Learned estimates of DFT results for possibly hypothetical materials (not calculations)

Formula, Functional, Remark, Barrier height for holes going from the first layer to the second layer [eV]
Hg0.125Zn0.375Mg0.5S0.4375Se0.5625/In0.1875Al0.8125P on Al0.4375Ga0.5625As(001), ML-HSE06 with spin–orbit coupling, this method failed a lab check, -0.61
Si–GaAs heterointerface on a (001) GaAs0.25P0.75 substrate, ML-HSE06 with spin–orbit coupling, this method failed a lab check, -0.39
In0.6875Ga0.3125As0.5625Sb0.4375/CdS0.25Se0.75 on AlAs0.125Sb0.875(110), ML-HSE06 with spin–orbit coupling, this method failed a lab check, 1.32
GaAs/In0.5625Al0.4375As on GaAs(001), ML-HSE06 with spin–orbit coupling, this method failed a lab check, 0.04
GaAs–In0.4375Al0.25Ga0.3125As0.125P0.875 heterointerface on a (110) GaAs substrate, ML-HSE06 with spin–orbit coupling, this method failed a lab check, 0.52
Si–In0.3125Ga0.6875As0.9375P0.0625 heterointerface on a (001) InP substrate, ML-HSE06 with spin–orbit coupling, this method failed a lab check, 0.01
CdSeTe (Te content 25%)–MgSTe (Te content 56.25%) heterointerface on a (001) In0.49Ga0.51As substrate, ML-HSE06 with spin–orbit coupling, this method failed a lab check, 0.32
MgSeTe (Te content 81.25%)–CdMgTe (Cd content 25%) heterointerface on a (001) CdTe substrate, ML-HSE06 with spin–orbit coupling, this method failed a lab check, -0.18
Al0.125Ga0.875As0.375Sb0.625/CdSe on ZnS0.25Te0.75(110), ML-HSE06 with spin–orbit coupling, this method failed a lab check, 1.20
In0.75Ga0.25As0.625Sb0.375/InP on InP(001), ML-HSE06 with spin–orbit coupling, this method failed a lab check, 1.00
Zn0.625Cd0.375S0.125Se0.875–Al0.125Ga0.875As0.1875Sb0.8125 heterointerface on a (001) AlAs substrate, ML-HSE06 with spin–orbit coupling, this method failed a lab check, -1.72
In0.75Al0.25As0.875Sb0.125–Cd0.5625Mg0.4375S0.0625Se0.9375 heterointerface on a (001) AlSb substrate, ML-HSE06 with spin–orbit coupling, this method failed a lab check, 1.21
Si–GeSn (Sn content 3.125%) heterointerface on a (001) Ge substrate, ML-HSE06 with spin–orbit coupling, this method failed a lab check, -0.59
In0.5Ga0.5As0.9375Sb0.0625–Al0.75Ga0.25As0.5625Sb0.4375 heterointerface on a (110) GaAs substrate, ML-HSE06 with spin–orbit coupling, this method failed a lab check, 0.05
In0.1875Al0.8125As0.625Sb0.375–In0.4375Al0.5625As0.8125P0.1875 heterointerface on a (001) InP substrate, ML-HSE06 with spin–orbit coupling, this method failed a lab check, 0.37
AlGaP (Al content 81.25%)–InAsP (P content 56.25%) heterointerface on a (001) In0.375Al0.625As substrate, ML-HSE06 with spin–orbit coupling, this method failed a lab check, -0.44
AlGaN (Al content 12.5%)–InGaN (In content 37.5%) heterointerface on a (10−10) Al0.1875Ga0.8125N substrate, ML-HSE06 with spin–orbit coupling, this method failed a lab check, -0.48
GaAsP (P content 50%)–AlSb heterointerface on a (001) GaP substrate, ML-HSE06 with spin–orbit coupling, this method failed a lab check, -1.01
InAlAs (In content 18.75%)–In0.5Al0.5As0.375P0.625 heterointerface on a (001) InP substrate, ML-HSE06 with spin–orbit coupling, this method failed a lab check, 0.10
InGaSb (In content 25%)–CdS heterointerface on a (110) GaSb substrate, ML-HSE06 with spin–orbit coupling, this method failed a lab check, 1.95
InP–In0.4375Al0.5Ga0.0625As0.75Sb0.25 heterointerface on a (110) InP substrate, ML-HSE06 with spin–orbit coupling, this method failed a lab check, -0.56
Al0.375Ga0.625N/InN on GaN(0001), ML-HSE06 with spin–orbit coupling, this method failed a lab check, -1.04
InAlSb (In content 37.5%)–InAlSb (In content 50%) heterointerface on a (001) GaSb substrate, ML-HSE06 with spin–orbit coupling, this method failed a lab check, -0.07
In0.75Ga0.25As0.875P0.125–In0.5Al0.5As0.625Sb0.375 heterointerface on a (110) GaSb substrate, ML-HSE06 with spin–orbit coupling, this method failed a lab check, -0.06